# Approximate values from a learned model for materials that may not exist

Within ML-r2SCAN with HSE06's shift, glassy 78.6La2O3-21.4ZrO2 (mol%) (remark: a learned potential made the glass; this method failed a lab check) is found to have a predicted band gap energy by the Tauc method of 4.96 eV.
glassy 46HfO2-38SiO2-16ZrO2 (mol%) was studied in ML-r2SCAN with HSE06's shift (remark: a learned potential made the glass; this method failed a lab check), where its predicted band gap energy by the Tauc method equals 5.63 eV.